# Approximate values from a learned model for known or invented materials

In$_{0.875}$Ga$_{0.125}$As/Zn$_{0.375}$Cd$_{0.625}$S heterojunction grown on InP(001) | ML-HSE06 + SOC (remark: this method failed a lab check) | conduction band lineup (second layer measured from the first layer): 0.46 eV
MgTi$_4$Al$_4$Cu$_2$Ir$_3$Pd$_2$ in Amm2, orthorhombic | ML-r2SCAN meta-GGA | shear modulus μ: 76 GPa